compound & space group & theory & mean sound speed [km/s] \\
\hline
Ba6Rh2Pb & C2/m & ML-r2SCAN+rVV10 & 1.34 \\
Ca2Ir3Si & R-3m, No. 166 & ML-DFT (r2SCAN) & 2.70 \\